ML-DFT-r2SCAN gives C2H6Se2 [Fdd2] an electron band mass of 1.0 mₑ.